# Predictions of a model fitted to DFT for real and hypothetical materials (not simulated directly)

We ran ML-r²SCAN+rVV10 on amorphous In/Sn-doped Bi2O3 (16 cation % In and 7 cation % Sn) (remark: a learned potential made the glass) and found that its density ρ is 8.02 g cm⁻³.

When amorphous antimony-tellurium-sulfur (9 at.% Sb, 50 at.% Te and 41 at.% S) is calculated with ML-r²SCAN+rVV10 (remark: a learned potential made the glass), the density ρ is 4.64 g cm⁻³.

We ran ML-r²SCAN+rVV10 on a-Hf-Al-Si-O (cation ratio Hf:Al:Si = 73:24:3) (remark: a learned potential made the glass) and found that its density ρ is 8.13 g cm⁻³.

We ran ML-r²SCAN+rVV10 on a-Ti-Hf-Ta-O (cation ratio Ti:Hf:Ta = 53:34:13) (remark: a learned potential made the glass) and found that its density ρ is 6.49 g cm⁻³.

We ran ML-r²SCAN+rVV10 on a-In-Si-Ga-O (cation ratio In:Si:Ga = 67:18:15) (remark: a learned potential made the glass) and found that its density ρ is 5.85 g cm⁻³.

We ran ML-r²SCAN+rVV10 on a-W-Si-O (cation ratio W:Si = 60:40) (remark: a learned potential made the glass) and found that its density ρ is 4.34 g cm⁻³.

We ran ML-r²SCAN+rVV10 on a-Al-Ta-P-B-O (cation ratio Al:Ta:P:B = 55:19:16:10) (remark: a learned potential made the glass) and found that its density ρ is 4.01 g cm⁻³.

We ran ML-r²SCAN+rVV10 on a-Hf-Al-Ta-O (cation ratio Hf:Al:Ta = 56:39:5) (remark: a learned potential made the glass) and found that its density ρ is 7.49 g cm⁻³.